Every entry in this file is a machine-learned estimate of what the listed functional would return, not a calculated or measured result. Some random noise has been added.

System: a bismuth dopant on a silicon site adjacent to the palladium interstitial in β-silicon nitride (P6₃/m); functional: estimated HSE06; pair binding energy (> 0 is attractive) for neutral defects: about 0.7 eV.
Estimated r²SCAN+rVV10 puts the relaxed work of separation (impurity left on the energetically preferred surface) for an interface holding nitrogen at a coverage of 0.38 ML between Co (0001) and MgWO4 (010) (remark: this method failed a lab check: a work of adhesion's change between two substrates) at about 0.4 J/m².
For In (101) bonded to Ni2Si (210) with 4.8 chlorine atoms per square nanometre in between (remark: not checked against measurements), we find the estimated r2SCAN interfacial work of separation (both surfaces relaxed, impurity retained by the one that binds it more strongly) to be 1.0 J/m².
Modelling a complex of substitutional lanthanum and substitutional molybdenum in Ge with estimated HSE06, one finds that the binding energy (energy cost of separating the pair) for neutral defects is about 2.5 eV.
The short answer is that the estimated r2SCAN interface segregation energy for an interface between PtGe2 (CaCl2 type) and Ge (100) containing the hafnium interstitial (remark: an idealized interface) is -3.40 eV.
The short answer is that the estimated r2SCAN best-site segregation energy for an interstitial zirconium atom located at the Si (110)/ZrH (relaxed from COD 1540981) boundary (remark: an idealized interface) is -2.45 eV.
Turning to an interface holding 5.2e14 atoms/cm² of aluminum between Bi (0001) and YB6 (111) (remark: not checked against measurements), the estimated r2SCAN interfacial work of separation amounts to 0.5 J/m².
Here the work of separation after relaxation for InTaO4 (010) covered first with chlorine at 5.4 atoms per nm² and then with Pt3Sn (111) (remark: this method failed a lab check: a work of adhesion's change between two substrates) is given by estimated r²SCAN+rVV10 as 0.4 J/m².
According to estimated HSE06, the pairing energy for neutral pair from neutral constituents (positive = bound) for interstitial S adjacent to a Sb atom occupying a Cd lattice site in cubic cadmium telluride equals 1.57 eV.
The value we adopt for the estimated HSE06 complex binding energy (neutral pair from neutral constituents, isolated defects minus complex) of Zr at the Si position neighboring S at the Ge position in zinc-blende SiGe (F-43m, modeled as an ordered alloy) is about 1.9 eV.
The estimated r2SCAN functional places the segregation energy (dopant energy at the best interface site minus that inside the semiconductor) for the Bi/Si (100) interface with an extra tantalum atom between lattice sites (remark: an idealized interface) at -0.4 eV.
Property: bulk-to-interface segregation energy; system: the CuAl/Si (110) heterointerface hosting the O_i defect (remark: an idealized interface); estimated r2SCAN value: about -1.4 eV.
In this work, the relaxed separation work for a layer of Os (0001) on a substrate of ZnO (10-10) with nitrogen impurities at 9.9e14 cm⁻² sandwiched between them (remark: this method failed a lab check: a work of adhesion's change between two substrates) at the estimated r²SCAN+rVV10 level is 0.98 J/m².
Density functional theory with estimated HSE06 puts the interstitial trapping energy for an extra nickel atom between lattice sites held at a complex of one vacancy and four C on adjoining lattice sites in Ge (germanium) (remark: all defects neutral) at 2.12 eV.
The association energy for neutral pair from neutral constituents (> 0 is attractive) for Be on In's site next to interstitial Al in InGaZnO4 (P2/m, an ordered alloy), according to estimated HSE06, is 5.3 eV.
Estimated complex binding energy (energy cost of separating the pair) for neutral pair from neutral constituents for Bi on C's site next to interstitial Mo in 3C-SiC (F-43m) (estimated HSE06): 0.15 eV.
